Learned estimates of DFT results.

Compound; Symmetry; Theory; Lowest plasmon energy [eV]
InZr4N2S; No. 139; ML-DFT-r2SCAN; 16
Au2CuGa; P4mm; ML-DFT-r2SCAN; 12
Ni7Ga2Sn; No. 139; ML-DFT-r2SCAN; 16
Y4FFe2In; No. 166; ML-DFT-r2SCAN; 12
Ca2Ga2Au; Cmmm; ML-DFT-r2SCAN; 12
Nb12S3Sn; No. 47; ML-DFT-r2SCAN; 21
La6BiTe3S2; No. 38; ML-r2SCAN+rVV10; 12
Ti6V3Ag10Au2; No. 191; ML-DFT-r2SCAN; 10
MnAuTe2; No. 11; ML-DFT-r2SCAN; 16
Sr2YAl8Ag2; No. 139; ML-DFT-r2SCAN; 13
Si2FePd; No. 123; ML-DFT-r2SCAN; 21
BaCa2LaAg4; No. 44; ML-DFT-r2SCAN; 9
AlTi4S8; No. 216; ML-DFT-r2SCAN; 20
DyZr5Ta2B2Ir4; No. 140; ML-DFT-r2SCAN; 17
Cu4AgBi; No. 216; ML-DFT-r2SCAN; 12
Sb2Pt2Mg; No. 15; ML-DFT-r2SCAN; 16
Zr3TaN2; No. 63; ML-DFT-r2SCAN; 18
WAl; Fd-3m; ML-DFT-r2SCAN; 21
LiMn3Ir2Se9; P63/mmc; ML-DFT-r2SCAN; 21
Hf5Rh6Pd; No. 71; ML-DFT-r2SCAN; 12
Th3Ag2Zn; No. 123; ML-DFT-r2SCAN; 12
ZrNb3CdB9W3; No. 63; ML-DFT-r2SCAN; 22
AcN2; No. 15; ML-DFT-r2SCAN; 2
Pd3Nb; Pmmn; ML-DFT-r2SCAN; 10